Q: What does ML-RPBE give for the (001) surface of ScVN (#129)?
A: The DFT (RPBE) adsorption energy for H* is 0.0 eV.

Q: What does ML-r2SCAN+rVV10 give for the (10-1) surface of KNa3Ba4Te6 (C2/m)?
A: The valence band maximum below the vacuum level is 4.6 eV.